{"formula": "Ba (110)–Si-terminated 312 MAX-structured Ti₃SiC₂ (0001) interface", "xc": "ML-r²SCAN+rVV10", "interface distance d_int [Å]": 2.4}
{"formula": "Tl(0001) on Ru-ended RuSi(111) (caesium chloride structure)", "xc": "ML-r²SCAN+rVV10", "interface distance d_int [Å]": 2.1}
{"formula": "Ag (001)–rock salt-structured NbC (110) interface", "xc": "ML-r²SCAN+rVV10", "interface distance d_int [Å]": 2.2}
{"formula": "Cu (001)–TiSi₂ (111) (C49 type) interface", "xc": "ML-r²SCAN+rVV10", "interface distance d_int [Å]": 1.5}